Machine-learning estimates, not calculations

orthorhombic Pt₂Ge₃(100) on a hexagonal Nb₃S₄(101̄0) substrate was studied in estimated r²SCAN+rVV10, where its ideal work of separation equals 1.8 J/m^2.
Within estimated r²SCAN+rVV10, P4/mmm PdHg(111) on Cmce Ba2PdF6(100) (remark: this method failed a lab check: work of separation) is found to have an ideal work of separation of 0.61 J/m^2.
tetragonal Zr₂Ni(101) on an orthorhombic ZrPtGe(001) substrate was studied in estimated r²SCAN+rVV10, where its ideal work of separation equals 4.12 J/m^2.
cubic PrB₆(111) on a TaN(101̄0) (P6̄2m) substrate was studied in estimated r²SCAN+rVV10, where its ideal work of separation equals 3.33 J/m^2.